Machine-learning estimates, not calculations

We ran ML-r²SCAN+rVV10 on Zr₃Si (100) deposited on TbMg (110) and found that its interface separation energy is 2.23 J/m^2. When Pd₃P₂S₈ (0001) deposited on Li₂Te (111) is calculated with ML-r²SCAN+rVV10, the interface separation energy is 0.13 J/m^2. We ran ML-r²SCAN+rVV10 on Co₂MnSn (100) deposited on NbRu (101) and found that its interface separation energy is 4.67 J/m^2. When W₂B (211) deposited on FePd (101) is calculated with ML-r²SCAN+rVV10, the interface separation energy is 4.39 J/m^2. When Na (111) deposited on Ba₄Ta₂O₉ (0001) is calculated with ML-r²SCAN+rVV10 (remark: this method failed a lab check: work of separation), the interface separation energy is 0.66 J/m^2. We ran ML-r²SCAN+rVV10 on P4/mbm Nb3B2(100) on Immm LiC(101) (remark: this method failed a lab check: work of separation) and found that its interface separation energy is 1.69 J/m^2. When the LiF (001)/Li (110) interface is calculated with ML-r²SCAN+rVV10 (remark: this method failed a lab check: a work of adhesion's change between two substrates), the work of interfacial separation per unit area is 0.37 J/m^2. When Pm-3m Ti3AlN(111) on Im-3m Na(100) is calculated with ML-r²SCAN+rVV10, the interface separation energy is 1.08 J/m^2. When V₃Sn (100) deposited on SrMoO₄ (001) is calculated with ML-r²SCAN+rVV10 (remark: this method failed a lab check: work of separation), the interface separation energy is 1.6 J/m^2. When Pm-3m CoAl(110) on Fm-3m Li2Te(111) is calculated with ML-r²SCAN+rVV10 (remark: this method failed a lab check: work of separation), the interface separation energy is 0.8 J/m^2. When Mo₃B₂ (100) deposited on CoAl (110) is calculated with ML-r²SCAN+rVV10, the interface separation energy is 4.35 J/m^2. When fcc Co (110) deposited on TlF (001) is calculated with ML-r²SCAN+rVV10 (remark: this method failed a lab check: work of separation), the interface separation energy is 1.02 J/m^2. We ran ML-r²SCAN+rVV10 on I4/mmm MoSi2(001) on Pm-3m Ca3SnO(100) (remark: this method failed a lab check: work of separation) and found that its interface separation energy is 1.44 J/m^2. We ran ML-r²SCAN+rVV10 on the OsO₂ (101)/Ag (001) interface (remark: this method has passed no lab check, and failed one on pairs that react) and found that its work of interfacial separation per unit area is 1.44 J/m^2. We ran ML-r²SCAN+rVV10 on Cu₃TaSe₄ (110) deposited on Li₃Sb (110) and found that its interface separation energy is 0.98 J/m^2. We ran ML-r²SCAN+rVV10 on BaAg₂ (112) deposited on Mo₃B₂ (100) and found that its interface separation energy is 2.15 J/m^2. When NbSi₂ (0001) deposited on Ho (0001) is calculated with ML-r²SCAN+rVV10, the interface separation energy is 3.28 J/m^2. We ran ML-r²SCAN+rVV10 on Fm-3m AcH2(111) on Pnma Pt2Ge3(100) and found that its interface separation energy is 2.13 J/m^2. We ran ML-r²SCAN+rVV10 on SrS (100) deposited on CaPtO₃ (011) and found that its interface separation energy is 1.2 J/m^2. When the Hf-terminated SrHfO₃ (101)/Pt (001) interface is calculated with ML-r²SCAN+rVV10 (remark: this method failed a lab check: a work of adhesion's change between two substrates), the work of interfacial separation per unit area is 1.75 J/m^2. We ran ML-r²SCAN+rVV10 on Fm-3m Fe3Al(100) on Pm-3m SrZrO3(100) (remark: this method failed a lab check: work of separation) and found that its interface separation energy is 2.27 J/m^2. When Zr₅Al₃C (101̄0) deposited on W₂B (211) is calculated with ML-r²SCAN+rVV10, the interface separation energy is 4.16 J/m^2. We ran ML-r²SCAN+rVV10 on TiSi (210) deposited on SrIn₂O₄ (001) (remark: this method failed a lab check: work of separation) and found that its interface separation energy is 1.51 J/m^2. When I41/amd Mo2N(001) on P-4m2 InGaSb2(100) [zincblende (110)] is calculated with ML-r²SCAN+rVV10 (remark: this method failed a lab check: work of separation), the interface separation energy is 1.6 J/m^2.